Estimates, from a fitted model

Columns: ML-estimated refractive index; ML-estimated bulk modulus [gigapascals]; ML-estimated thermal conductivity [W/(m K)]
PrScSe₃ is 3.2 70 1.2
GeS₀.₇₆Se₀.₂₄ is 3.5 38.2 1.5
O₄SiSrZn is 1.7 96 2.3
lutetium(III) bromide is 1.9 17.7 1.5
KGdTe₀.₁W₁.₉O₈ is 2.0 100 2.9
O₁₂Rh₅Y₃ is 2.6 192 7.5
I₂K₂MoO₁₂S is 1.9 29.2 0.9
LaLiO₈Se₂ is 1.7 72 2.2
K3SF9 is 1.3 19.5 0.9
Al₁.₂₅Ga₀.₇₅O₃ (R3̄c) is 1.8 233 12
Cr₃Cu₂K₂O₁₂ is 2.0 31.1 2.0
O₆Sc₂Sr₃ is 1.9 112 2.7
GaMn₂NbO₆ (R3̄) is 2.2 171 2.7
CsF₃Ge is 1.5 12.7 0.9
BrFNa₆O₈Se₂ is 1.5 37.6 1.3
K₂Mo₀.₉₆S₀.₀₄O₄ is 1.6 28.2 1.7
Cl₆Cs₃FeK is 1.6 18.2 0.63
F₂₁Sb₅ is 1.5 20.3 1.9
Ba₃Ge₃O₁₂Sm₂ is 1.9 99 2.2
BClCuO₅S is 1.7 38.5 3.3
Al₂HoI₉ is 2.1 9.9 0.54
rubidium lead fluoride is 1.6 34.1 1.0
LiNaO₄Te is 1.7 62 2.9
O₃RhTl is 3.5 193 5.2